Properties predicted by machine learning for real and hypothetical materials:

Within ML-r²SCAN, Va_Sc^0 in Sc5In2 (Ibam, #72) (in the scandium-rich limit) is found to have a defect formation energy of 1.3 eV.
A neutral Co vacancy in Co2Hf4C3 (R-3m) (Co-rich) was studied in ML-r²SCAN, where its defect formation energy equals 1.0 eV.
Within ML-GGA-PBEsol, Va_In^0 in BaPdIn5 (P4/mmm, #123) (in the indium-rich limit) is found to have a defect formation energy of 0.8 eV.
Va_W^0 in TiW3P4 (P-6m2, #187) (in the tungsten-rich limit) was studied in ML-r²SCAN, where its defect formation energy equals 2.0 eV.
A neutral O vacancy in CsMnHP3O10 (C2) (O-rich) was studied in ML-r2SCAN+U, where its defect formation energy equals 2.8 eV.
Within ML-r²SCAN, Va_Ag^0 in CaAg (Cmcm, #63) (in the silver-rich limit) is found to have a defect formation energy of 0.8 eV.
Within ML-r²SCAN, Va_Al^0 in LaNi2Al2 (P4/nmm, #129) (in the aluminum-rich limit) is found to have a defect formation energy of 2.1 eV.
Va_Ge^0 in FrGe2Te3 (R3m, #160) (in the germanium-rich limit) was studied in ML-r2SCAN+rVV10, where its defect formation energy equals 0.9 eV.
Va_Cs^0 in Cs2Ga2TeSe3 (C2, #5) (in the cesium-rich limit) was studied in ML-r2SCAN+rVV10, where its defect formation energy equals 3.7 eV.
A neutral Zn vacancy in Cu2ZnSnS4 (I-42m) (Zn-rich) was studied in ML-r²SCAN, where its defect formation energy equals 2.1 eV.
Va_Se^0 in Rb2Pb2Se3 (C2/c, #15) (in the selenium-rich limit) was studied in ML-r2SCAN+rVV10, where its defect formation energy equals 2.5 eV.
A neutral S vacancy in CdIn2S4 (I-4) (S-rich) was studied in ML-r2SCAN+rVV10, where its defect formation energy equals 2.3 eV.
Within ML-r²SCAN, a neutral N vacancy in Ti4NiN2 (Cmcm) (N-rich) is found to have a defect formation energy of 4.4 eV.
Va_O^0 in Cu2CdMn3O8 (P4_332, #212) (in the oxygen-rich limit) was studied in ML-HSE, where its defect formation energy equals 3.1 eV.
Within ML-r²SCAN, Va_Mn^0 in MnCo4Al5 (P4/mmm, #123) (in the manganese-rich limit) is found to have a defect formation energy of 1.1 eV.
Within ML-r2SCAN+rVV10, Va_Te^0 in CsSiTe2 (I-42m, #121) (in the tellurium-rich limit) is found to have a defect formation energy of 1.6 eV.